Machine-learning estimates, not calculations

At the surrogate r2SCAN+rVV10 level, Pm-3m ScAl3(110) on P63mc InN(11-20) (remark: this method failed a lab check: work of separation) shows a separation work of 2.44 J/m².

At the surrogate r2SCAN+rVV10 level, the orthorhombic ZrGe2(010)/orthorhombic Bi2TeO5(100) interface (remark: this method failed a lab check: work of separation) shows a separation work of 1.44 J/m².

At the surrogate r2SCAN+rVV10 level, the rhombohedral B6P(10-11)/orthorhombic LaInO3(001) interface shows a separation work of 2.62 J/m².

According to surrogate r2SCAN+rVV10, the cubic Pt(100)/rhombohedral NaYS2(0001) interface (remark: this method failed a lab check: work of separation) has a separation work of 0.62 J/m².